Predictions of a model fitted to DFT for materials that may not exist (not first-principles results)

Crystal & Theory & Remark & Result \\
\hline
interface of Ge with GaAs$_{0.75}$Sb$_{0.25}$ grown on Si$_{0.0625}$Ge$_{0.9375}$(001) & ML-HSE06 + spin-orbit coupling & this method failed a lab check & hole barrier from the first layer into the second 0.20 eV \\
a-Sb–Te (8 at.% Sb and 92 at.% Te) & ML-r²SCAN+rVV10 & a learned potential made the glass & density 5.82 g/cm³ \\